Machine-learned estimates follow: all values approximate what the named method would give, and none is a calculation or measurement. Some random noise has been added.

The estimated r2SCAN+rVV10 number for the relaxed separation work of a layer of Sb (0001) on a substrate of B-terminated HfB₂ (0001) with zirconium at an areal density of 8.8 nm^-2 sandwiched between them (remark: this method has passed no lab check, and failed one on pairs that react) is 3.3 J/m².
The relaxed separation work (lower of the values for leaving the impurity on the film or on the substrate) for the interface between In (101) and Al-terminated Ta₂AlC (0001) containing an amount of chromium equivalent to 0.70 ML (remark: not checked against measurements), according to estimated r2SCAN meta-GGA, is 2.2 J/m².
Applied to Ga on Cu's site next to Hf on Cu's site in Cu2O (Pn-3m), estimated HSE06 hybrid DFT gives the binding energy of the complex (energy cost of separating the pair) for neutral pair from neutral constituents as 1.4 eV.
Next is one indium atom in place of a host Si atom at the boundary between Si (100) and a film of YSe (relaxed from COD 1538958) (remark: an idealized interface), where estimated r2SCAN meta-GGA puts the dopant segregation energy (positive if the dopant prefers the semiconductor interior to every interface site) at -0.7 eV.
The estimated r2SCAN+rVV10 functional places the work of separation (relaxed separated slabs minus the joined interface, per unit area, with the impurity on its preferred side) for the Ni (111)/HfSiO₄ (100) boundary decorated with 6.4 atoms/nm² of zirconium (remark: this method failed a lab check: a work of adhesion's change between two substrates) at about 1.73 J/m².
In this work, the interfacial segregation energy for the arsenic-on-Ge substitution in the interfacial region of Nb₃Ga (relaxed from COD 1522559)/Ge (110) (remark: an idealized interface) at the estimated r2SCAN meta-GGA level is about -1.45 eV.
In the case of the chlorine-molybdenum pair (Cl_i–Mo_i) in rutile GeO2, the binding energy (positive if they attract) (between neutral defects) from estimated HSE06 hybrid DFT is 3.5 eV.
The value we adopt for the estimated HSE06 hybrid DFT binding energy (positive if they attract) (between neutral defects) of the Ni–Al complex (NiGe–AlGe) in α-germanium is about 0.2 eV.
When an O–Cu defect pair (O_Te–Cu_i) in cubic zinc telluride is treated with estimated HSE06 hybrid DFT, the binding energy (positive if they attract) (between neutral defects) is 0.1 eV.
The entry for the ZnPV complex in diamond-cubic Ge (Fd-3m) (remark: all defects neutral) records the estimated HSE06 hybrid DFT total vacancy-dopant binding energy as 2.2 eV.
For the binding energy (positive if they attract) (between neutral defects) of a vacancy of Ge next to Y on Ge's site in zinc-blende SiGe (F-43m, an ordered alloy), estimated HSE06 hybrid DFT yields 3.5 eV.
We report the estimated HSE06 hybrid DFT binding energy of the complex for neutral pair from neutral constituents (energy released on pairing) for selenium replacing oxygen adjacent to phosphorus replacing nitrogen in Si2N2O (Cmc2_1) as about 0.82 eV.
Here the relaxed work of separation (impurity left on the energetically preferred surface) for the interface between Sr (001) and Ti-terminated TiB₂ (0001) containing 6.3 atoms of aluminum per square nanometre (remark: not checked against measurements) is given by estimated r2SCAN meta-GGA as 1.8 J/m².
The estimated r2SCAN meta-GGA result for the interfacial segregation energy of substitutional germanium in the interfacial region of Rh₃Se₈/Si (100) (remark: an idealized interface) is 0.1 eV.
